{"compound": "MgPtAs", "space_group": "F-43m", "method": "ML-PBEsol + SOC", "intrinsic resistivity at 300 K [μΩ-cm]": 30.3}
{"compound": "Ti7NbV16", "space_group": "P321", "method": "ML-DFT (r2SCAN)", "intrinsic resistivity at 300 K [μΩ-cm]": 173}
{"compound": "CaTi4N3", "space_group": "P63/mmc", "method": "ML-DFT (r2SCAN)", "intrinsic resistivity at 300 K [μΩ-cm]": 49}
{"compound": "Ta2TiCr6Mo3C12", "space_group": "Pm-3m", "method": "ML-PBEsol + SOC", "intrinsic resistivity at 300 K [μΩ-cm]": 84}
{"compound": "Sr3Sc3Hg8", "space_group": "Immm", "method": "ML-DFT (r2SCAN)", "intrinsic resistivity at 300 K [μΩ-cm]": 82}
{"compound": "Sc5Te15Pd2Au3", "space_group": "P1", "method": "ML-DFT (r2SCAN)", "intrinsic resistivity at 300 K [μΩ-cm]": 118}
{"compound": "ScCoGe", "space_group": "Pnma", "method": "ML-DFT (r2SCAN)", "intrinsic resistivity at 300 K [μΩ-cm]": 76}
{"compound": "BaRhCr", "space_group": "Pnma", "method": "ML-DFT (r2SCAN)", "intrinsic resistivity at 300 K [μΩ-cm]": 116}
{"compound": "Nd3Ga4Sn2Ge2", "space_group": "Immm", "method": "ML-DFT (PBEsol)", "intrinsic resistivity at 300 K [μΩ-cm]": 35.3}
{"compound": "WRhAs", "space_group": "P-62m", "method": "ML-DFT (PBEsol)", "intrinsic resistivity at 300 K [μΩ-cm]": 104}
{"compound": "MnAu3", "space_group": "Pm-3m", "method": "ML-PBEsol + SOC", "intrinsic resistivity at 300 K [μΩ-cm]": 11.8}
{"compound": "Y12Mg2Zr3In7", "space_group": "Pm-3n", "method": "ML-DFT (r2SCAN)", "intrinsic resistivity at 300 K [μΩ-cm]": 128}
{"compound": "CuZr3C4", "space_group": "I4/mmm", "method": "ML-DFT (r2SCAN)", "intrinsic resistivity at 300 K [μΩ-cm]": 29.3}
{"compound": "Rh2Pd3Pt3", "space_group": "Immm", "method": "ML-PBEsol + SOC", "intrinsic resistivity at 300 K [μΩ-cm]": 12.6}
{"compound": "MgHf4Co5", "space_group": "P4/mmm", "method": "ML-DFT (r2SCAN)", "intrinsic resistivity at 300 K [μΩ-cm]": 19.4}
{"compound": "ordered Mg0.125Hg0.875In4O3", "space_group": "P4/mmm", "method": "ML-DFT (r2SCAN)", "intrinsic resistivity at 300 K [μΩ-cm]": 47}